Surrogate-model predictions

## α-Pt$_{2}$Si(112)/fcc Au(100) interface
ML-r2SCAN+rVV10 results
work of separation: 2.61 J/m²

## hexagonal LaGa$_{2}$(10-12)/cubic Fe(110) interface
ML-r2SCAN+rVV10 results
work of separation: 2.58 J/m²

## I41/amd Sn(110) on P4/mmm Sr2Nb5O9(001)
ML-r2SCAN+rVV10 results
work of separation: 1.07 J/m²

## P4/nmm AgLaOS(102) on Pm-3m BaSnO3(110)
ML-r2SCAN+rVV10 results
work of separation: 1.25 J/m²

## P63/mmc Ti2GaC(10-10) on Pm-3m AuZn(110)
ML-r2SCAN+rVV10 results
work of separation: 2.35 J/m²

## Pm-3m LaPd3(110) on P63/mmc InGaO3(11-20)
ML-r2SCAN+rVV10 results
remark: this method failed a lab check: work of separation
work of separation: 2.6 J/m²

## fcc Pd(100)/tetragonal Ti$_{5}$Se$_{4}$(110) interface
ML-r2SCAN+rVV10 results
work of separation: 2.47 J/m²

## I4/mmm CaO2(001) on Pm-3m SrZrO3(100)
ML-r2SCAN+rVV10 results
work of separation: 0.81 J/m²